- CuZn (110) in contact with K-ended cubic perovskite-structured KMgF$_3$ (001): ML-r2SCAN+rVV10 with HSE06 band edges electron barrier 5.36 eV
- Cr$_5$Al$_3$ [I4/mcm], (310)-oriented surface: ML-r²SCAN surface energy 1.90 J/m2
- Sc$_3$Si$_5$/AlN (10-10) interface: ML-r²SCAN interface energy 1.39 J/m²
- Hg$_{24}$BiSb$_7$(BO$_3$)$_8$ [P-3m1]: ML-r2SCANh predicted band gap 0.60 eV
- KCu$_2$PSe$_4$ [P2$_1$3]: ML-r²SCAN bulk modulus 27.6 GPa
- BiAgGe$_2$Te$_4$ [Fmm2]: ML-r2SCAN, without spin-orbit coupling, averaged at 300 K, over all directions mean hole mass 0.188 mₑ
- cubic MnSe (100)/tetragonal Cu$_2$CdSnS$_4$ (001) heterointerface: ML-r2SCAN+rVV10 with HSE06 band edges valence offset (film less substrate) 0.43 eV
- Ca$_4$CoTe$_3$O$_{14}$ [P2$_1$]: ML-r2SCAN+U, with HSE06's ε∞ static dielectric constant 13.0
- tantalum in aluminum at 800 K: ML-r²SCAN free energy of segregation to grain boundaries -0.31 eV
- indium [Fm-3m], dilute Zn impurity: ML-r²SCAN heat of solution from its element 0.40 eV
- amorphous Al75Si22Hf3 oxide: ML-r2SCAN+rVV10 (remark: a learned potential made the glass) density 3.22 g/cm³
- single-layer WSSe (Se side down)/TiS$_2$ interface: ML-r2SCAN+rVV10 with HSE06 band edges (remark: this method failed a lab check) electron barrier 2.02 eV
- NiRh$_2$Sb$_3$ [R-3c], Ni_Rh + Rh_Ni antisite pair, charge: 0: ML-r²SCAN energy to exchange two nearby atoms 0.31 eV
- C$_{13}$H$_{18}$N$_4$O$_2$S [P-1]: ML-r2SCAN+rVV10 mean electron effective mass 6.8 m_e
- amorphous Al$_{0.76}$Nb$_{0.24}$O$_{1.74}$: ML-r²SCAN (remark: a learned potential made the glass) static dielectric constant 12.0
- sulfur in gold at 650 K: ML-r²SCAN free energy of segregation to grain boundaries -0.66 eV
- YPt2 on InGaAs2(001): ML-r²SCAN interface energy 0.34 J/m²
- BaPd2BiSb [Cm]: ML-r²SCAN shear modulus 23.1 GPa
- TeS [R-3m], (0001)-oriented surface: ML-RPBE adsorption energy of H by RPBE 0.47 eV
- amorphous Al53Si47 oxynitride with 40% N: ML-r²SCAN (remark: a learned potential made the glass) predicted gap with tail states 3.35 eV
- TaMgSe$_5$ [Cmcm], Ta_Mg + Mg_Ta antisite pair, charge: 0: ML-r2SCAN+rVV10 energy to exchange two nearby atoms 1.64 eV
- thallium chloride [Cmcm]: ML-r2SCAN and r2SCAN+rVV10 static dielectric constant 20.0
- C$_{23}$H$_{16}$ [P-1]: ML-HSE06 predicted band gap 3.03 eV
- single-layer SnO/Al (110) interface: ML-r2SCAN+rVV10 with HSE06 band edges (remark: this method failed a lab check) electron barrier 1.63 eV